1. HfTa₃Te₂Br₆O₉ (space group P1̄, triclinic), (11̄0) slab, from the bulk band edges: ML-hybrid DFT (HSE06) ionization potential (IP) 6.13 eV
2. barium tritelluride (space group P4̄2₁m, tetragonal), (100) slab, from the bulk band edges: ML-hybrid DFT (HSE06) ionization potential (IP) 5.69 eV
3. lithium vanadium oxide (Li₂V₄O₁₁) (space group C2, monoclinic), (101̄) slab, from the bulk band edges: ML-DFT (r2SCAN) ionization potential (IP) 8.39 eV
4. sodium gallium selenide (NaGaSe₂) (space group I4̄2d, tetragonal), (110) slab, from the bulk band edges: ML-hybrid DFT (HSE06) ionization potential (IP) 5.95 eV
5. BaDy₂Ta₂V₄S₁₁O₈ (space group Pm, monoclinic), (112̄) slab, from the bulk band edges: ML-DFT (r2SCAN) (remark: 4f levels left out) ionization potential (IP) 6.49 eV
6. KLaSc₇Ag₇O₁₆ (space group R3̄m, rhombohedral), (101̄4) slab, from the bulk band edges: ML-DFT (r2SCAN) ionization potential (IP) 4.61 eV
7. strontium calcium gold oxide (Sr₄CaAu₂O₈) (space group I4/mmm, tetragonal), (001) slab, from the bulk band edges: ML-hybrid DFT (HSE06) ionization potential (IP) 4.47 eV
8. lanthanum cerium copper sulfide (LaCeCuS₃) (space group Cmcm, orthorhombic), (001) slab, from the bulk band edges: ML-DFT (r2SCAN) ionization potential (IP) 3.89 eV
9. Y3Bi5O8I8 (space group Cmm2), (110) surface, from the bulk band edges: ML-r2SCAN+rVV10 ionization potential (IP) 6.29 eV
10. cesium titanium chloride (Cs₃Ti₂Cl₉) (space group P6₃/mmc, hexagonal), (101̄1) slab, from the bulk band edges: ML-r2SCAN+rVV10 ionization potential (IP) 4.84 eV
11. aluminum vanadium oxide (AlV₃O₉) (space group C2/c, monoclinic), (001) slab, from the bulk band edges: ML-DFT (r2SCAN) ionization potential (IP) 8.28 eV
12. Sr6TiRu3TaO18 (space group R3), (21-31) surface, from the bulk band edges: ML-hybrid DFT (HSE06) ionization potential (IP) 6.12 eV
13. CsAlP₂SeS₆ (space group C2, monoclinic), (101) slab, from the bulk band edges: ML-hybrid DFT (HSE06) ionization potential (IP) 6.47 eV
14. zirconium titanium zinc nitride (ZrTiZn₂N₄) (space group P2₁, monoclinic), (001) slab, from the bulk band edges: ML-hybrid DFT (HSE06) ionization potential (IP) 6.02 eV
15. K₃AsO₃ (space group P2₁3, cubic), (100) slab, from the bulk band edges: ML-DFT (r2SCAN) ionization potential (IP) 3.58 eV
16. magnesium orthosilicate (space group Fddd, orthorhombic), (010) slab, from the bulk band edges: ML-hybrid DFT (HSE06) ionization potential (IP) 8.64 eV
17. vanadium oxytrifluoride (space group P1, triclinic), (111) slab, from the bulk band edges: ML-hybrid DFT (HSE06) ionization potential (IP) 11.25 eV
18. rubidium hydrogen selenate (space group P2₁/c, monoclinic), (011) slab, from the bulk band edges: ML-hybrid DFT (HSE06) ionization potential (IP) 8.30 eV
19. MgMnSi₂O₆ (space group P3̄m1, trigonal), (0001) slab, from the bulk band edges: ML-r2SCAN+U ionization potential (IP) 4.31 eV
20. strontium tin selenide (Sr₃SnSe₄) (space group Pm3̄m, cubic), (100) slab, from the bulk band edges: ML-r2SCAN+rVV10 ionization potential (IP) 3.56 eV
21. Fr₅S₂I (space group I4/mcm, tetragonal), (001) slab, from the bulk band edges: ML-r2SCAN+rVV10 ionization potential (IP) 3.01 eV
22. zinc vanadium oxide (ZnVO₃) (space group Cmcm, orthorhombic), (010) slab, from the bulk band edges: ML-r2SCAN+U ionization potential (IP) 6.81 eV
23. GeSb2Se6 (space group Cm), (010) surface, from the bulk band edges: ML-DFT (r2SCAN) ionization potential (IP) 5.53 eV
24. calcium zirconium oxide (Ca₂ZrO₄) (space group P2₁/c, monoclinic), (111̄) slab, from the bulk band edges: ML-hybrid DFT (HSE06) ionization potential (IP) 6.09 eV
25. Hf₇SiO₁₆ (space group Pc, monoclinic), (110) slab, from the bulk band edges: ML-hybrid DFT (HSE06) ionization potential (IP) 7.36 eV
26. lanthanum oxide (space group Cmc2₁, orthorhombic), (110) slab, from the bulk band edges: ML-hybrid DFT (HSE06) ionization potential (IP) 5.22 eV
27. Y₂O₂(WO₄) (space group C2/c, monoclinic), (001) slab, from the bulk band edges: ML-DFT (r2SCAN) ionization potential (IP) 6.41 eV
28. ScNpO3 (space group Pnma), (100) surface, from the bulk band edges: ML-DFT (r2SCAN) ionization potential (IP) 3.78 eV
29. CrMoO4 (space group I41md), (100) surface, from the bulk band edges: ML-DFT (r2SCAN) ionization potential (IP) 6.09 eV
30. Cu₂MnSiSe₄ (space group I4̄2m, tetragonal), (001) slab, from the bulk band edges: ML-hybrid DFT (HSE06) ionization potential (IP) 5.44 eV
31. strontium yttrium tantalate (space group Fm3̄m, cubic), (110) slab, from the bulk band edges: ML-DFT (r2SCAN) ionization potential (IP) 5.88 eV
32. potassium chromium fluoride (K₂CrF₅) (space group Pnma, orthorhombic), (101) slab, from the bulk band edges: ML-hybrid DFT (HSE06) ionization potential (IP) 6.88 eV